| formula | symmetry | system | method | remark | result |
|---|---|---|---|---|---|
| HfRh contact to Si(111), with P segregated at the interface | - | - | ML-r²SCAN with HSE06 band edges | this method failed a lab check | Schottky barrier height for electrons 0.39 eV |
| MgIn2SnP4 | I-4 | - | ML-r2SCAN | - | electronic dielectric permittivity εel (r2SCAN meta-GGA) 9.0 |
| amorphous Si–Ti–B–O (20.4 at.% Si, 9.8 at.% Ti, 3.7 at.% B and 66 at.% O) | - | - | ML-r2SCAN | a learned potential made the glass | static relative permittivity εr 6.11 |
| Na4Ta3NbO12 | R3 | Gd on Na's site | ML-DD-RSH-CAM | further charges may be stable; 4f levels left out | (1+/0) level relative to the valence band maximum 5.42 eV |
| DyIrSn | Pnma | (101) surface | ML-RPBE | - | CO adsorption energy using the revised PBE functional of Hammer, Hansen and Nørskov -1.94 eV |
| CaPbO3 | R-3 | Ca–Pb antisite pair, charge: 0 | ML-r²SCAN+U | - | formation energy of a close antisite pair 1.57 eV |
| Ir3Te7 | Im-3m | - | ML-r2SCAN | - | average linear thermal expansivity at T = 300 K 9.6 10⁻⁶/K |
| InGa3P4 | I-42m | - | ML-r2SCAN | - | static dielectric constant κ 11.8 |
| Ca3Mn2Si3O12 | I41/a | (310) surface, from the bulk band edges | ML-HSE06 | - | IP 6.78 eV |
| NaTa0.5Nb0.5O3/PbTi0.25Ge0.75O3 heterojunction, strained to PbTiO3 (001) | - | - | an ML model of a dielectric-dependent hybrid + spin-orbit coupling | this method failed a lab check | VBO (NaTa0.5Nb0.5O3 − PbTi0.25Ge0.75O3) -1.02 eV |
| Zr2TcAu(110) surface | P4/mmm | - | ML-r2SCAN | - | WF 4.08 eV |
| ScTiCu4ZnGa | Cm | - | ML-r2SCAN | - | shear modulus 49 GPa |
| Lu4Ir3 | R-3m | - | ML-r2SCAN | - | bulk resistivity at room temperature 14.3 μΩ cm |
| amorphous Zn–Si–Y–O (31 at.% Zn, 9.7 at.% Si, 3.5 at.% Y and 55.8 at.% O) | - | - | ML-r²SCAN with HSE06's shift | a learned potential made the glass; this method failed a lab check | estimated Tauc optical gap 3.32 eV |
| Cs2AsCl5 | P21/c | (10-1) surface | ML-r²SCAN+rVV10 | - | surface formation energy 0.19 J/m^2 |
| NdNiB | P4/nmm | - | ML-r2SCAN | - | formation enthalpy -0.41 eV per atom |
| Ni | I-43m | dilute Ir solute | ML-r2SCAN | - | solution enthalpy referenced to the pure solute element 0.09 eV |
| Fe(110) contact to 1L GaTe | - | - | ML-r²SCAN+rVV10 with HSE06 band edges | this method failed a lab check | Schottky barrier height for electrons 0.63 eV |
| ε-TaN-type TaN(10−11)–CoAl(110) interface | - | - | ML-r²SCAN+rVV10 | this method failed a lab check | work of separation 3.20 J/m^2 |
| SnIrAl3 | Pm-3m | - | ML-r2SCAN | - | bulk modulus K 115 GPa |
| InSbS | C2/m | substitutional selenium impurity at the sulfur site, growth conditions giving the lowest defect formation energy | ML-r²SCAN+rVV10 with HSE06 band edges | further charges may be stable | energy of defect formation with the Fermi level at the gap centre -0.04 eV |
| Li2ZrGeS4 | P2/m | - | ML-r2SCAN | - | formation enthalpy -1.32 eV per atom |
| VRh contact to c-BN(001) | - | - | ML-r²SCAN with HSE06 band edges | this method failed a lab check | Schottky barrier height for electrons 3.35 eV |
| sulvanite-type Cu3VSe4 | - | substitutional carbon impurity at the selenium site | ML-HSE06 | further charges may be stable | (0/1−) level relative to the valence band maximum 0.62 eV |
| Ti16In21Sn3N40 | Amm2 | - | ML-r2SCAN | - | estimated electronic band gap 0.00 eV |
| Td-MoTe2 contact to 1L phosphorene | - | - | ML-r²SCAN+rVV10 | - | rigid work of separation 0.30 J/m^2 |
| C9H5NO3 | Pbcn | - | ML-r²SCAN, without spin-orbit coupling, over all directions | - | average electron effective mass 4.9 m_0 |
| GaRh3O6 | R-3 | - | ML-HSE06 | - | estimated electronic band gap 2.80 eV |
| LaScO3/LaGa0.5Sc0.5O3 heterojunction, strained to BiScO3 (001) | - | - | an ML model of a dielectric-dependent hybrid + spin-orbit coupling | this method failed a lab check | VBO (LaScO3 − LaGa0.5Sc0.5O3) -0.01 eV |
| WC contact to F-terminated diamond(111) | - | - | ML-r2SCAN | - | interface energy -2.11 J/m^2 |
| La4SrSe9 | P2/c | neutral selenium monovacancy, Se-rich conditions | ML-r2SCAN | - | E_f 0.55 eV |
| Ca4LiTe3 | P2/c | - | ML-r2SCAN | - | formation enthalpy -1.37 eV per atom |